Within ML-r²SCAN, amorphous HfO$_2$ covered by AlTa, with 4.5 interfacial O atoms per nm² (remark: a learned potential made the glass; this method failed a lab check) is found to have an effective work function of 3.77 eV.
amorphous ZrO$_2$ covered by largely disordered Lu$_3$V was studied in ML-r²SCAN (remark: a learned potential made the glass; this method failed a lab check), where its effective work function equals 3.51 eV.
amorphous SiO$_2$ covered by crystalline MoWN$_2$ was studied in ML-r²SCAN (remark: a learned potential made the glass; this method failed a lab check), where its effective work function equals 4.44 eV.
Within ML-r²SCAN, amorphous ZrO$_2$ covered by crystalline Ta$_3$W, with 2 interfacial O atoms per nm² (remark: a learned potential made the glass; this method failed a lab check) is found to have an effective work function of 3.77 eV.
amorphous SiO$_2$ covered by Re$_3$Fe was studied in ML-r²SCAN (remark: a learned potential made the glass; this method failed a lab check), where its effective work function equals 4.32 eV.
Within ML-r²SCAN, amorphous Al$_2$O$_3$ covered by crystalline InZrC$_2$ (remark: a learned potential made the glass; this method failed a lab check) is found to have an effective work function of 3.80 eV.
amorphous ZrO$_2$ covered by MnMo was studied in ML-r²SCAN (remark: a learned potential made the glass; this method failed a lab check), where its effective work function equals 4.08 eV.
Within ML-r²SCAN, amorphous ZrO$_2$ covered by Zr$_3$Cd (remark: a learned potential made the glass; this method failed a lab check) is found to have an effective work function of 3.69 eV.
crystalline Mo3TiN4 on amorphous ZrO2 was studied in ML-r²SCAN (remark: a learned potential made the glass; this method failed a lab check), where its effective work function equals 3.80 eV.
LaSc on amorphous Al2O3 was studied in ML-r²SCAN (remark: a learned potential made the glass; this method failed a lab check), where its effective work function equals 3.41 eV.
Within ML-r²SCAN, amorphous HfSiO$_4$ covered by Cr$_3$Ca (remark: a learned potential made the glass; this method failed a lab check) is found to have an effective work function of 3.66 eV.
amorphous ZrO$_2$ covered by Cr$_3$Sb was studied in ML-r²SCAN (remark: a learned potential made the glass; this method failed a lab check), where its effective work function equals 4.22 eV.
Within ML-r²SCAN, amorphous SiO$_2$ covered by Mo$_3$Sn (remark: a learned potential made the glass; this method failed a lab check) is found to have an effective work function of 4.26 eV.
Within ML-r²SCAN, amorphous HfO$_2$ covered by Au$_3$Lu (remark: a learned potential made the glass; this method failed a lab check) is found to have an effective work function of 3.87 eV.
amorphous SiO$_2$ covered by Bi$_3$Ta was studied in ML-r²SCAN (remark: a learned potential made the glass; this method failed a lab check), where its effective work function equals 4.11 eV.
amorphous HfO$_2$ covered by Ir$_3$Os, with 7 interfacial O atoms per nm² was studied in ML-r²SCAN (remark: a learned potential made the glass; this method failed a lab check), where its effective work function equals 5.87 eV.
amorphous HfSiO$_4$ covered by Nb$_3$Mn was studied in ML-r²SCAN (remark: a learned potential made the glass; this method failed a lab check), where its effective work function equals 4.05 eV.
Within ML-r²SCAN, amorphous Al$_2$O$_3$ covered by Hf$_3$Ta (remark: a learned potential made the glass; this method failed a lab check) is found to have an effective work function of 3.66 eV.
Within ML-r²SCAN, amorphous Al$_2$O$_3$ covered by largely disordered CaLu (remark: a learned potential made the glass; this method failed a lab check) is found to have an effective work function of 3.18 eV.
amorphous HfO$_2$ covered by MgCu was studied in ML-r²SCAN (remark: a learned potential made the glass; this method failed a lab check), where its effective work function equals 3.36 eV.
amorphous HfO$_2$ covered by Os$_3$Au, with 2 interfacial O atoms per nm² was studied in ML-r²SCAN (remark: a learned potential made the glass; this method failed a lab check), where its effective work function equals 4.90 eV.
Within ML-r²SCAN, Sc3Sr on amorphous SiO2 (remark: a learned potential made the glass; this method failed a lab check) is found to have an effective work function of 2.89 eV.
Within ML-r²SCAN, amorphous Al$_2$O$_3$ covered by CrSi (remark: a learned potential made the glass; this method failed a lab check) is found to have an effective work function of 4.25 eV.
amorphous Al$_2$O$_3$ covered by IrW was studied in ML-r²SCAN (remark: a learned potential made the glass; this method failed a lab check), where its effective work function equals 4.47 eV.
amorphous ZrO$_2$ covered by crystalline NbPt was studied in ML-r²SCAN (remark: a learned potential made the glass; this method failed a lab check), where its effective work function equals 4.08 eV.
Within ML-r²SCAN, Nb3Tl on amorphous SiO2 (remark: a learned potential made the glass; this method failed a lab check) is found to have an effective work function of 4.06 eV.
Within ML-r²SCAN, amorphous HfO$_2$ covered by largely disordered IrNb, with 4.5 interfacial O atoms per nm² (remark: a learned potential made the glass; this method failed a lab check) is found to have an effective work function of 4.46 eV.
crystalline IrRu on amorphous HfO2 with 4.5 O/nm² between them was studied in ML-r²SCAN (remark: a learned potential made the glass; this method failed a lab check), where its effective work function equals 5.35 eV.
Within ML-r²SCAN, amorphous HfO$_2$ covered by ZnNi, with 2 interfacial O atoms per nm² (remark: a learned potential made the glass; this method failed a lab check) is found to have an effective work function of 4.42 eV.
Within ML-r²SCAN, largely disordered InHf on amorphous Al2O3 with 7 O/nm² between them (remark: a learned potential made the glass; this method failed a lab check) is found to have an effective work function of 3.93 eV.
Within ML-r²SCAN, amorphous Al$_2$O$_3$ covered by crystalline Mo$_3$Ba (remark: a learned potential made the glass; this method failed a lab check) is found to have an effective work function of 3.29 eV.
amorphous Al$_2$O$_3$ covered by Ir$_3$Mg, with 4.5 interfacial O atoms per nm² was studied in ML-r²SCAN (remark: a learned potential made the glass; this method failed a lab check), where its effective work function equals 4.66 eV.